Machine-learning estimates, not calculations

We ran ML-estimated HSE06 on the C_O-Ni_i complex in beta-Ga2O3 (remark: shallow levels aren't counted) and found that its ε(+6/+4) − E_V is 1.51 eV. We ran surrogate HSE06 on the nearest-neighbour pair of the H_i defect and the Hf-on-Sc substitution in cubic Sc2O3 (remark: shallow levels aren't counted) and found that its transition level above valence band (+2/0) is 3.42 eV. We ran ML-estimated HSE06 on the Ga-on-B substitution paired with W on the B sublattice at nearest-neighbour distance in zinc-blende BAs (remark: shallow levels aren't counted) and found that its thermodynamic +2/+1 level above the valence band is 0.68 eV. We ran surrogate HSE06 on Be occupying one Ga site and the Ni_Ga substitutional defect on neighbouring sites in zinc-blende GaAs (F-43m) (remark: shallow levels aren't counted) and found that its transition level above valence band (0/-1) is 0.1 eV. When the Cr_i-Li_i pair in SiGe, ordered as zinc blende (the real alloy is random) is calculated with ML-HSE06 (remark: shallow levels aren't counted), the +2/+1 level relative to the VBM is 0.4 eV. We ran ML-estimated HSE06 on the Sr_Hf substitutional defect and an interstitial Mn atom on neighbouring sites in monoclinic HfO2 (remark: shallow levels aren't counted) and found that its +3/+2 thermodynamic level (from VBM) is 0.97 eV. We ran estimated HSE06 on Cd on Ga's site next to Si on N's site in wurtzite GaN (P63mc) (remark: shallow levels aren't counted) and found that its thermodynamic 0/-1 level above the valence band is 1.65 eV. When the Li_Sn-F_i complex in α-SnO (P4/nmm) is calculated with ML-predicted HSE06 (remark: shallow levels aren't counted), the (-1/-2) level measured from the valence band maximum is 0.53 eV. We ran surrogate HSE06 on the Mg_Ga-Sr_Ga complex in zinc-blende GaSb (remark: shallow levels aren't counted) and found that its E(0/-1) − E_VBM is 0.06 eV. We ran estimated HSE06 on one Ti atom in place of a host Zr atom immediately neighbouring an interstitial Fe atom in monoclinic ZrO2 (P21/c) (remark: shallow levels aren't counted) and found that its energy of the +2/+1 transition above the valence band top is 2.4 eV. When Sb on the Si sublattice paired with an interstitial Fe atom at nearest-neighbour distance in diamond cubic Si (Fd-3m) is calculated with estimated HSE06 (remark: shallow levels aren't counted), the transition level above valence band (+2/+1) is 0.34 eV. We ran surrogate HSE06 on As replacing an O atom next to substitutional C on the Ge sublattice in rutile GeO2 (P42/mnm) (remark: shallow levels aren't counted) and found that its transition level above valence band (+5/+3) is 0.82 eV.